Within ML-r2SCAN+U, Ca6ZnNiGe4O16 [R-3m] is found to have a rigidity modulus of 74 GPa.
Within ML-r2SCAN+U, CaFe2Sb2(PO4)6 (2-1-16) [R-3] is found to have a specific surface energy of 1.02 J/m^2.
Within ML-DFT (r2SCAN), Hf7Ni3Sn2P5 [P-62m] is found to have an enthalpy of formation of -1.01 eV per atom.
Within ML-HSE06 + spin-orbit coupling, the GaAsSb (Sb fraction 0.3125)/InAlAs (In fraction 0.5) interface, coherently strained to (001)-oriented GaAs (remark: this method failed a lab check) is found to have a barrier height for holes going from the first layer to the second layer of 0.59 eV.